Surrogate-model predictions

compound, space group, system, method, result
HfO2, Pca21, Sc on Hf's site next to W on Hf's site, ML-predicted HSE06 hybrid DFT, binding energy (positive if they attract) (Sc_Hf(-1) + W_Hf(-1) → Sc_Hf–W_Hf(-2)) -0.08 eV
SiC, F-43m, "Ru migration by the interstitial mechanism, 3C, charge 0", ML-estimated HSE06 hybrid DFT, migration barrier 2.32 eV